All results below come from a machine-learned surrogate that estimates what the named method would give; none is a calculation or measurement. Some random noise has been added.

With exchange and correlation described by ML-r2SCAN, the film-substrate work of separation (including relaxation, with the impurity remaining on the surface where it is more stable) for Cd(0001) on matlockite-type LaOBr(001) with 2.3 Cl atoms per square nanometre between them (remark: not checked against measurements) is 0.0 J/m2.
The entry for a film of W(110) on α-cristobalite-type SiO2(101) with Cl at 3/4 monolayer coverage at the interface (remark: this method failed a lab check: a work of adhesion's change between two substrates) records the ML-r2SCAN+rVV10 interfacial work of separation as 0.23 J/m².
In the case of the Rh(001)/rutile-type SnO2(110) junction incorporating 4.7 Cl atoms per square nanometre (remark: this method failed a lab check: a work of adhesion's change between two substrates), the separation energy per unit area (after relaxation, impurity kept on the side that minimizes the energy) from ML-r2SCAN+rVV10 is 0.5 J/m².
Applied to Cr(110) deposited over an amount of F equivalent to 0.45 ML on SiO2(101) (α-cristobalite structure) (remark: this method failed a lab check: a work of adhesion's change between two substrates), ML-r2SCAN+rVV10 gives the interfacial work of separation as about 0.41 J/m².
Estimated work of separation (relaxed, with the impurity staying on whichever surface gives the lower energy) for Sb(0001) on TaN-ended ε-Fe2N-type Ta2N(-12-11) with Cl at a coverage of 1 ML trapped beneath the film (remark: not checked against measurements) (ML-r2SCAN): 0.2 J/m².
This section concerns the NiAl(110)/anti-CdI2-type Ta2C(01-12) junction incorporating F at a coverage of 1/2 ML (remark: not checked against measurements), whose work of adhesion (energy per area to part the interface into relaxed surfaces, leaving the impurity where the energy is lower) in ML-r2SCAN is 0.7 J/m².
Estimated relaxed work of separation (cost per unit area of detaching the film, with the impurity on the more favourable face) for an overlayer of Cu(001) on zircon-type HfSiO4(101) with 6.9 atoms/nm² of Cr at the buried interface (remark: not checked against measurements) (ML-r2SCAN): 2.02 J/m².
Based on ML-r2SCAN, the work of separation (relaxed separated slabs minus the joined interface, per unit area, with the impurity on its preferred side) for the interface between Nb(110) and LaOCl(001) (matlockite structure) containing an amount of B equivalent to 1/4 ML (remark: not checked against measurements) is estimated at about 0.5 J/m².
The predicted separation energy per unit area (after relaxation, impurity kept on the side that minimizes the energy) for Cu(001) deposited over 12.4 atoms/nm² of F on NbC(110) (rock salt structure) (remark: this method has passed no lab check, and failed one on pairs that react), using ML-r2SCAN+rVV10, is 1.31 J/m2.
Q: What is the ML-r2SCAN+rVV10 relaxed work of adhesion for CoAl(110) on MoB2(10-14) (rhombohedral MoB2 structure) with P at an areal density of 12.8 nm^-2 between them (remark: this method has passed no lab check, and failed one on pairs that react)? A: 1.79 J/m2.
The ML-r2SCAN value of the relaxed separation work (lower of the values for leaving the impurity on the film or on the substrate) for Pt(111) deposited over 12.6 C atoms per square nanometre on rutile-type GeO2(110) (remark: not checked against measurements) is 0.6 J/m².
